Properties predicted by machine learning

With ML-r2SCAN+rVV10 with HSE06 band edges, we obtain for a tetragonal IrO2(100)/cubic Li2Te(110) stack, fit 2 (remark: this method failed a lab check) a φBn of 2.18 eV. With ML-r2SCAN+rVV10 with HSE06 band edges, we obtain for a cubic PaIr3(110)/cubic NaCl(100) stack (remark: this method failed a lab check) a φBn of 2.16 eV. Calculations on a cubic ScSe(100)/tetragonal BaO2(001) stack with ML-r2SCAN+rVV10 with HSE06 band edges (remark: this method failed a lab check) yield a φBn of 1.40 eV. With ML-r2SCAN+rVV10 with HSE06 band edges, we obtain for a cubic Pt(111)/tetragonal La2Pd2O5(100) stack (remark: this method failed a lab check) a φBn of 1.14 eV. Calculations on a cubic Ca(100)/SiC(110) (F-43m) stack with ML-r2SCAN+rVV10 with HSE06 band edges (remark: this method failed a lab check) yield a φBn of 0.74 eV. Calculations on an orthorhombic TaNi3(100)/TiO2(100) (P42/mnm) stack with ML-r2SCAN+rVV10 with HSE06 band edges (remark: this method failed a lab check) yield a φBn of 0.51 eV. With ML-r2SCAN+rVV10 with HSE06 band edges, we obtain for a tetragonal HfSiS(001)/hexagonal WSe2(0001) stack (remark: this method failed a lab check) a φBn of 1.00 eV. Calculations on a cubic Rh(111)/rhombohedral Bi2Te3(0001) stack with ML-r2SCAN+rVV10 with HSE06 band edges (remark: this method failed a lab check) yield a φBn of -0.61 eV. Calculations on Fm-3m PtSn2(111) on P63mc AlN(11-20) with ML-r2SCAN+rVV10 with HSE06 band edges (remark: this method failed a lab check) yield a φBn of 2.78 eV. With ML-r2SCAN+rVV10 with HSE06 band edges, we obtain for a tetragonal Nb4O5(201)/rhombohedral Y6WO12(10-11) stack (remark: this method failed a lab check) a φBn of 0.46 eV. With ML-r2SCAN+rVV10 with HSE06 band edges, we obtain for a cubic ZrIr3(100)/tetragonal Ba2HfS4(001) stack (remark: this method failed a lab check) a φBn of -0.76 eV. With ML-r2SCAN+rVV10 with HSE06 band edges, we obtain for Pm-3m LaCd(110) on Pnma SrCaGe(001) (remark: this method failed a lab check) a φBn of 0.39 eV. With ML-r2SCAN+rVV10 with HSE06 band edges, we obtain for a hexagonal TaB2(10-11)/orthorhombic ZrO2(110) stack, fit 3 (remark: this method failed a lab check) a φBn of 1.63 eV. With ML-r2SCAN+rVV10 with HSE06 band edges, we obtain for a hexagonal TaSi2(0001)/TiO2(112) (I41/amd) stack (remark: this method failed a lab check) a φBn of 0.29 eV. Calculations on a cubic CoSi2(110)/monoclinic Lu2SiO5(11-1) stack with ML-r2SCAN+rVV10 with HSE06 band edges (remark: this method failed a lab check) yield a φBn of 2.47 eV. With ML-r2SCAN+rVV10 with HSE06 band edges, we obtain for a tetragonal Ti5Si4(001)/hexagonal AgAlO2(10-10) stack (remark: this method failed a lab check) a φBn of 0.68 eV. With ML-r2SCAN+rVV10 with HSE06 band edges, we obtain for Fm-3m NdS(100) on I4/mcm Ba3SiO5(001) (remark: this method failed a lab check; 4f levels left out) a φBn of 1.83 eV. Calculations on Fm-3m Pt(100) on Pn-3m SiC2N4(100) with ML-r2SCAN+rVV10 with HSE06 band edges (remark: this method failed a lab check) yield a φBn of 3.71 eV. With ML-r2SCAN+rVV10 with HSE06 band edges, we obtain for an orthorhombic NiB(010)/orthorhombic Sr2Ta2O7(010) stack (remark: this method failed a lab check) a φBn of 0.69 eV. With ML-r2SCAN+rVV10 with HSE06 band edges, we obtain for a tetragonal Mo2B(211)/monoclinic Y2MoO6(100) stack (remark: this method failed a lab check) a φBn of 0.44 eV. With ML-r2SCAN+rVV10 with HSE06 band edges, we obtain for an orthorhombic PtGe(001)/cubic Ge(110) stack, fit 2 (remark: this method failed a lab check) a φBn of 0.79 eV. With ML-r2SCAN+rVV10 with HSE06 band edges, we obtain for P63/mcm Zr5Ge3(10-10) on Imm2 SrSi6N8(010) (remark: this method failed a lab check) a φBn of 2.02 eV. With ML-r2SCAN+rVV10 with HSE06 band edges, we obtain for Fm-3m Al(100) on Pnnm RuAs2(010) (remark: this method failed a lab check) a φBn of -0.06 eV. Calculations on P-3m1 NiTe2(0001) on Cmcm BaCu4S3(010) with ML-r2SCAN+rVV10 with HSE06 band edges (remark: this method failed a lab check) yield a φBn of 0.41 eV.